Learned estimates of DFT results for real and hypothetical materials (not calculations).

When a Mo<sub>2</sub>GaC(0001) [P6<sub>3</sub>/mmc] contact to SrAu<sub>2</sub>O<sub>4</sub>(110) [I4<sub>1</sub>/a] is calculated with ML-r2SCAN+rVV10 with HSE06 band edges (remark: this method failed a lab check), the electron Schottky barrier is 1.26 eV.
When R-3m PdNiO2(0001) on Fm-3m Li3Sb(111) is calculated with ML-r2SCAN+rVV10 with HSE06 band edges (remark: this method failed a lab check), the electron Schottky barrier is 0.61 eV.
We ran ML-r2SCAN+rVV10 with HSE06 band edges on a Ti<sub>8</sub>C<sub>5</sub>(0001) [R-3m] contact to BaO<sub>2</sub>(001) [I4/mmm] (remark: this method failed a lab check) and found that its electron Schottky barrier is 2.06 eV.
When a Hf<sub>3</sub>AlN(021) [Cmcm] contact to Y<sub>3</sub>TaO<sub>7</sub>(010) [C222<sub>1</sub>] is calculated with ML-r2SCAN+rVV10 with HSE06 band edges (remark: this method failed a lab check), the electron Schottky barrier is 0.84 eV.
When Pm-3m FeRh(110) on I-42d CaGeN2(100) is calculated with ML-r2SCAN+rVV10 with HSE06 band edges (remark: this method failed a lab check), the electron Schottky barrier is 2.40 eV.
We ran ML-r2SCAN+rVV10 with HSE06 band edges on a MoB(001) [I4<sub>1</sub>/amd] contact to LiCl(100) [Fm-3m] (remark: this method failed a lab check) and found that its electron Schottky barrier is 3.76 eV.
We ran ML-r2SCAN+rVV10 with HSE06 band edges on a Pt<sub>2</sub>Si<sub>3</sub>(0001) [P6<sub>3</sub>/mmc] contact to CaMg<sub>2</sub>Sb<sub>2</sub>(0001) [P-3m1] (remark: this method failed a lab check) and found that its electron Schottky barrier is 0.68 eV.
When a PrH<sub>2</sub>(110) [Fm-3m] contact to CaS(100) [Fm-3m], fit 2 is calculated with ML-r2SCAN+rVV10 with HSE06 band edges (remark: this method failed a lab check; 4f levels left out), the electron Schottky barrier is 0.32 eV.
When Fm-3m Cu(110) on P42/mnm MgTa2O6(101) is calculated with ML-r2SCAN+rVV10 with HSE06 band edges (remark: this method failed a lab check), the electron Schottky barrier is 0.70 eV.
When a Cu(111) [Fm-3m] contact to CoF<sub>2</sub>(100) [P4<sub>2</sub>/mnm] is calculated with ML-r2SCAN+rVV10 with HSE06 band edges (remark: this method failed a lab check), the electron Schottky barrier is 2.60 eV.
When a LaSn<sub>3</sub>(110) [Pm-3m] contact to BaTiO<sub>3</sub>(210) [P4mm] is calculated with ML-r2SCAN+rVV10 with HSE06 band edges (remark: this method failed a lab check), the electron Schottky barrier is 0.05 eV.
When a HfN(100) [Fm-3m] contact to SnO<sub>2</sub>(110) [P4<sub>2</sub>/mnm], fit 2 is calculated with ML-r2SCAN+rVV10 with HSE06 band edges (remark: this method failed a lab check), the electron Schottky barrier is -0.56 eV.
We ran ML-r2SCAN+rVV10 with HSE06 band edges on a FeNi<sub>3</sub>(100) [Pm-3m] contact to HfO<sub>2</sub>(100) [P4<sub>2</sub>/nmc] (remark: this method failed a lab check) and found that its electron Schottky barrier is 2.31 eV.
When P63/mmc CrSb(10-10) on P4/nmm AgLaOS(102) is calculated with ML-r2SCAN+rVV10 with HSE06 band edges (remark: this method failed a lab check), the electron Schottky barrier is 1.01 eV.
We ran ML-r2SCAN+rVV10 with HSE06 band edges on a TaSi<sub>2</sub>(0001) [P6<sub>4</sub>22] contact to NaCl(100) [Fm-3m] (remark: this method failed a lab check) and found that its electron Schottky barrier is 2.13 eV.
When an Ir(111) [Fm-3m] contact to Li<sub>3</sub>P(0001) [P6<sub>3</sub>/mmc] is calculated with ML-r2SCAN+rVV10 with HSE06 band edges (remark: this method failed a lab check), the electron Schottky barrier is 0.00 eV.